ML estimates for real and hypothetical materials (not calculations):

With ML-r²SCAN, we obtain for AgAl2La6 (Immm) a formation energy of -0.2 eV per atom.
With ML-r²SCAN+rVV10, we obtain for C12H10Cd (P21/c) a formation energy of 0.1 eV per atom.
With ML-r²SCAN, we obtain for In8Pd3Ru9Se4 (P-3m1) a formation energy of -0.2 eV per atom.
With ML-r²SCAN, we obtain for Ga5In10Sn4V (P4/m) a formation energy of 0.1 eV per atom.